Values estimated by a neural network for materials that may not exist (not calculations)

We ran ML-r²SCAN+rVV10 on AlAsSe (P4/nmm, no. 129) and found that its bulk modulus is 31.3 GPa.